Estimates for ideal, clean interfaces

tetragonal GeO$_2$ (100) with a rhombohedral KNdS$_2$ (0001) overlayer by estimated r2SCAN+rVV10 -> separation work 0.33 J m-2
trigonal CaMg$_2$Sb$_2$ (0001) with a cubic ZrC (100) overlayer by estimated r2SCAN+rVV10 (remark: this method failed a lab check: work of separation) -> separation work 0.96 J m-2
orthorhombic Ca$_2$Ge (100) with a CsCl-type LiTl (110) overlayer by estimated r2SCAN+rVV10 (remark: this method failed a lab check: work of separation) -> separation work 0.86 J m-2
trigonal BaMg$_2$P$_2$ (0001) with an orthorhombic LaInO$_3$ (110) overlayer by estimated r2SCAN+rVV10 -> separation work 1.44 J m-2
orthorhombic W$_2$C (010) with a tetragonal Nb$_3$Si (110) overlayer by estimated r2SCAN+rVV10 -> separation work 5.78 J m-2
Cmcm TaB(010) on Cmcm ScGe2(021) by estimated r2SCAN+rVV10 -> separation work 4.08 J m-2
Pm-3m Sr3SnO(100) on Fm-3m LaMg3(100) by estimated r2SCAN+rVV10 -> separation work 1.5 J m-2
trigonal Pr$_2$O$_2$S (0001) with a cubic Mo$_3$Ge (100) overlayer by estimated r2SCAN+rVV10 (remark: this method failed a lab check: work of separation) -> separation work 1.53 J m-2
rhombohedral La$_4$Ti$_3$O$_{12}$ (10-14) with a hexagonal Mg (0001) overlayer by estimated r2SCAN+rVV10 (remark: this method failed a lab check: work of separation) -> separation work 0.84 J m-2
loellingite FeAs$_2$ (101) with a tetragonal Ba$_2$PbO$_4$ (001) overlayer by estimated r2SCAN+rVV10 -> separation work 1.29 J m-2
cubic NbO (100) with a hexagonal MgB$_2$ (10-11) overlayer by estimated r2SCAN+rVV10 -> separation work 3.45 J m-2
L21 Co$_2$FeAl (100) with a β-W (100) overlayer by estimated r2SCAN+rVV10 -> separation work 5.01 J m-2